Estimates, from a fitted model

For each compound: ML-estimated band-gap energy [eV]; ML-estimated highest optical phonon frequency [cm⁻¹]; ML-estimated bulk modulus [GPa]; ML-estimated volume per atom V₀ [Å³/atom]; ML-estimated formation enthalpy per atom [eV/atom]
rhombohedral Be₀.₆Cd₀.₄N₇ (R-3m, #166) = 4.60 2396 19.3 14.7 0.47
Ga2SnSiS6 = 2.45 585 31.4 23 -0.78
ErEuPO = 0.83 381 81 20 -2.58
Bi₀.₂Sb₀.₈SeI = 1.48 213 21.9 32 -0.29
InBr₃O₉ = 4.76 871 24.7 15.4 -0.30
Mg₃Fe₂O₁₈Se₆ = 2.80 884 51 13.2 -1.56
BiLu₄SbO₉ = 3.00 715 111 14.4 -2.96
Ca₃Cs₂Sb₄O₁₄ = 3.83 817 94 14.9 -2.25
Ba7C3.6V0.4H2O16 = 3.09 2166 53 15.2 -2.51
LaEu₂KO₁₁S₂ = 3.00 1085 90 13.4 -2.76
KFe(WO4)2 = 2.50 1001 41.0 16.2 -2.12
Pr2SiSe5 = 1.84 416 57 25 -1.59
K6Ba2CuO6 = 1.92 517 45.1 20 -1.76
BiOCl0.8I0.2 = 2.37 514 48.8 20 -1.27
rubidium phosphide = 0.87 153 14.4 41 -0.34
Al₃Na₅Se₇ = 3.36 401 26.8 25 -1.28
SiSe₂O₆ = 5.75 953 39.0 12.9 -1.57
HoZnCuSe3 = 1.81 216 53 22 -1.21
Ir₂MgSe₄ = 1.17 288 93 21 -0.62
BeAgPS₄ = 3.00 612 45.2 19.3 -0.56
Zn₀.₉₉In₀.₀₁Se = 2.68 216 63 23 -0.85
P0.15As0.85Cl3 = 3.93 488 8.0 28 -0.78
FeRhWO6 = 1.30 825 217 10.7 -1.70
orthorhombic PrGa₀.₉₅Al₀.₀₅O₃ (Pnma, #62) = 4.61 693 178 11.6 -3.09
BaLi₁.₂Tl₀.₈GeSe₄ = 2.09 366 30.8 27 -1.13
NaEuPSe₄ = 2.01 404 25.2 27 -1.11
Sb₀.₇₅V₀.₂₅MoO₃ = 1.04 829 96 13.1 -1.85
CdPr₂S₄ = 2.31 322 70 25 -1.89
Ti0.99V0.01O2 = 3.18 820 211 10.7 -3.26
monoclinic Na₃Si₀.₅Ge₀.₅Te₃ (P2₁/c, #14) = 1.95 356 18.9 31 -0.77
Sr3Ca2Mn8Sb10 = 0.36 222 39.1 26 -0.59
P-3 Cu2Sn(AsS3)2 = 1.38 394 35.3 21 -0.32